{"compound": "Bi4 Cu3 Sc3", "space_group": "No. 220", "system": "(110) slab", "method": "ML-r²SCAN+rVV10", "surface formation energy [J/m^2]": 1.01}